{"compound": "HfMn2V2O9", "space_group": "Ccc2", "method": "ML-r²SCAN+U", "largest atomic moment [μB]": 4}
{"compound": "H4MgRe", "space_group": "No. 166", "method": "ML-r²SCAN", "largest atomic moment [μB]": 0.28}